Estimates, from a fitted model

# ML-estimated Debye temperature Θ_D [K]; ML-estimated atomic volume [Å³ per atom]; ML-estimated modulus of compression [gigapascals]
Sr₂Mg(OH)₆ is 430 9.98 42
RbSrHoSe3 [Cmcm] is 210 30.4 36
Rb₃Cd₂BiO₆ is 270 16.72 72
TmHf₃AgSn₄ is 250 22.2 100
HoPt₀.₇₆Zn₁.₂₄ is 220 19.33 100
Ag₂Ga₇Y₃ is 320 19.24 80
Sm0.96Tm0.04Cr0.906Ge3 [P63/mmc] is 290 18.14 90
S₅Ge₃P is 220 24.1 18
Cd₀.₁Hg₁.₉SnS₄ is 170 24.3 40
Fe₁₁P₈ is 520 11.79 150
Li₀.₁₄₄Ho₀.₀₀₆Mg₀.₇Sc₀.₁₅B₂ is 980 9.79 140
Al₃Sc₂Co is 510 16.74 110
HoGa₈.₄₈Cu₃.₅₂ [No. 139] is 340 15.79 100
BaMo₂As₂ is 270 22.1 74
LiBSe₂ is 290 18.18 52
ZrInAu is 290 21.8 110